Surrogate-model predictions

formula & method & remark & result \\
\hline
MoN(10$\bar{1}$0) [P6$_3$mc] deposited on ZrPtGe(100) [Pnma] & ML-predicted r²SCAN+rVV10 & - & work of interfacial separation 3.94 J/m² \\
Hf$_3$Al$_3$C$_5$(0001) [P6$_3$/mmc] deposited on PtSi(011) [Pnma] & ML-predicted r²SCAN+rVV10 & - & work of interfacial separation 2.9 J/m² \\
HfW$_2$(111) [Fd$\bar{3}$m] deposited on NaRhO$_2$(0001) [R$\bar{3}$m] & ML-predicted r²SCAN+rVV10 & this method failed a lab check: work of separation & work of interfacial separation 1.83 J/m² \\
Rh(100) [Fm$\bar{3}$m] deposited on CaF$_2$(111) [Fm$\bar{3}$m] & ML-predicted r²SCAN+rVV10 & this method failed a lab check: work of separation & work of interfacial separation 0.54 J/m² \\
Sr(111)/TaN-ended ε-Fe2N-type Ta$_2$N(10$\bar{1}$1) interface & ML-predicted r²SCAN+rVV10 & this method has passed no lab check, and failed one on pairs that react & work of separation (WoS) 1.74 J/m² \\
InS(100) [Pnnm] deposited on Ag$_2$ZnSnS$_4$(001) [I$\bar{4}$2m] & ML-predicted r²SCAN+rVV10 & - & work of interfacial separation 0.33 J/m² \\
Fd-3m LaNi2(110) on Pm-3m VTc(110) & ML-predicted r²SCAN+rVV10 & - & work of interfacial separation 3.65 J/m² \\
MnPt(110) [P4/mmm] deposited on NbB$_2$(0001) [P6/mmm] & ML-predicted r²SCAN+rVV10 & - & work of interfacial separation 4.55 J/m² \\
Ag$_3$Sn(100) [Pmmn] deposited on Na$_3$As(10$\bar{1}$0) [P6$_3$/mmc] & ML-predicted r²SCAN+rVV10 & this method failed a lab check: work of separation & work of interfacial separation 0.68 J/m² \\
Ti(0001)/thortveitite-type Y$_2$Si$_2$O$_7$(111) interface & ML-predicted r²SCAN+rVV10 & this method failed a lab check: a work of adhesion's change between two substrates & work of separation (WoS) 2.25 J/m² \\
YB$_{12}$(110) [Fm$\bar{3}$m] deposited on FeRh(110) [Pm$\bar{3}$m] & ML-predicted r²SCAN+rVV10 & - & work of interfacial separation 4.59 J/m² \\
I4/mmm La2BiO2(103) on Immm V3B4(001) & ML-predicted r²SCAN+rVV10 & - & work of interfacial separation 2.14 J/m² \\
Pt(111)/ilmenite-type MgTiO$_3$(10$\bar{1}$4) interface & ML-predicted r²SCAN+rVV10 & this method failed a lab check: a work of adhesion's change between two substrates & work of separation (WoS) 1.08 J/m² \\
Ti(0001) on MoC(10−11) (tungsten carbide structure) & ML-predicted r²SCAN+rVV10 & this method has passed no lab check, and failed one on pairs that react & work of separation (WoS) 4.94 J/m² \\
Nb(110) [Im$\bar{3}$m] deposited on RbDyS$_2$(0001) [R$\bar{3}$m] & ML-predicted r²SCAN+rVV10 & this method failed a lab check: work of separation & work of interfacial separation 0.27 J/m² \\
PrB$_6$(111) [Pm$\bar{3}$m] deposited on FeCo(110) [Pm$\bar{3}$m] & ML-predicted r²SCAN+rVV10 & - & work of interfacial separation 2.99 J/m² \\